Please note that all values here are machine-learned estimates of the indicated method's results, not actual calculations or measurements. Some random noise has been added.

The ML-estimated r²SCAN result for the work of separation (relaxed, with the impurity staying on whichever surface gives the lower energy) of an overlayer of TiAl(101) on tetragonal zirconia-structured HfO<sub>2</sub>(101) with an amount of C equivalent to 3/4 ML at the buried interface (remark: not checked against measurements) is 0.1 J/m^2.
For the Ru(0001)-on-YVO<sub>4</sub>(100) interface carrying 4.5 B atoms per square nanometre (remark: not checked against measurements), the relaxed separation energy per unit area expected from ML-estimated r²SCAN is 0.7 J/m^2.
Checked the ML-estimated r²SCAN+rVV10 work of separation (relaxed separated slabs minus the joined interface, per unit area, with the impurity on its preferred side) for Sn(100) on AlF<sub>3</sub>(01-12) with a sheet density of 8.3e14 Cr atoms per cm² between them (remark: this method failed a lab check: a work of adhesion's change between two substrates) and got 0.56 J/m^2.
For the Cd(0001)/B-terminated HfB<sub>2</sub>(0001) junction incorporating C at 9.8 atoms per nm² (remark: this method has passed no lab check, and failed one on pairs that react), the work of separation after relaxation expected from ML-estimated r²SCAN+rVV10 is 1.0 J/m^2.
This section concerns Ru(0001) on CdF<sub>2</sub>(111) with Cr at 1/2 monolayer coverage where the two meet (remark: not checked against measurements), whose relaxed separation energy per unit area in ML-estimated r²SCAN is 1.6 J/m^2.
In the case of TiAl(101) deposited over C at an areal density of 11.4 nm^-2 on NiGe(111) (remark: not checked against measurements), the relaxed work of adhesion from ML-estimated r²SCAN is 1.42 J/m^2.
